Rough figures, taken from calculations and perturbed at random

1. bulk hexagonal BN, N on B's site next to a vacancy of B: approximate HSE06 ε(+1/0) − E_V 1.43 eV
2. alpha-quartz SiO2 (P3221), C on Si's site next to interstitial O: approximate HSE06 (remark: the host may rearrange around C_Si–O_i(+2)) fixed-charge binding energy (q = +2) 1.56 eV
3. 2H-AlN, nearest-neighbour configuration of the N vacancy and the S_N substitutional defect: approximate HSE06 position of the -1/-2 level above the VBM 5.43 eV
4. 4H-SiC, Cl_C-H_i pair: approximate HSE06 binding energy for Cl_C(0) + H_i(-1) → Cl_C–H_i(-1) 0.69 eV
5. ZrO2 (P21/c), migration of interstitial Au, monoclinic, charge -1: approximate HSE06 (remark: The r2SCAN search in 96 sites also met a path whose top is at only about 1.3 eV) kinetic barrier to long-range diffusion (within the (1 0 0) plane) 2.06 eV
6. silicon, nearest-neighbour pair of the Sb_Si substitutional defect and Sn on the Si sublattice: approximate HSE06 binding energy of the neutral pair 0.06 eV
7. HfO2 (Pca21), La in place of one Hf atom paired with Y substituting for Hf: approximate HSE06 energy released by the reaction La_Hf(-1) + Y_Hf(-1) → La_Hf–Y_Hf(-2) 0.09 eV
8. bixbyite In2O3, vacancy-mediated Si_In (V_In partner) in the -2 charge state: approximate HSE06 rate-limiting migration barrier (in all three dimensions) 2.39 eV
9. Hf0.5Zr0.5O2 in hafnia's polar orthorhombic form, with Hf and Zr in alternate (001) planes, N on O's site next to Si on Hf's site: approximate HSE06 transition level above valence band (+3/+2) 2.18 eV
10. A-La2O3, F on O's site next to Si on La's site: approximate HSE06 (remark: some electrons of F_O–Si_La(-5) may be the host's own; F_O–Si_La(-5) may not be converged; the host may rearrange around F_O–Si_La(-5)) binding energy (positive if they attract) (F_O(-1) + Si_La(-1) + 3 e⁻ → F_O–Si_La(-5)) 2.74 eV
11. wurtzite GaN, As(N) diffusing via V(N) in charge state +1: approximate r2SCAN migration barrier (in all three dimensions) 4.6 eV
12. theta-Al2O3 (C2/m), nearest-neighbour configuration of Mg substituting for Al and an empty Al lattice site: approximate HSE06 (remark: Mg_Al–v_Al(+2) can rearrange into a lower defect; the host may rearrange around Mg_Al–v_Al(+2); the host may rearrange around Mg_Al–v_Al(+1); Mg_Al–v_Al can rearrange into a lower defect) thermodynamic charge transition level (+2/+1) from the valence band 0.21 eV
13. β-Ga2O3, Li_Ga-Zn_Ga pair: approximate HSE06 -2/-3 thermodynamic level below the CBM 1.95 eV
14. ZB GaAs, Cu_Ga substitutional defect immediately neighbouring a vacancy on the As sublattice: approximate HSE06 (remark: the host may rearrange around Cu_Ga–v_As(-3)) transition level above valence band (-1/-3) 1.11 eV
15. diamond-cubic Ge (Fd-3m), one Sb atom in place of a host Ge atom with a vacant Ge site as its nearest neighbour: approximate HSE06 pair binding energy for a Fermi level at the conduction band's bottom 1.55 eV
16. β-Si3N4, interstitial H as a nearest neighbour of P at a site normally held by Si: approximate HSE06 depth of the 0/-2 level below the CBM 1.74 eV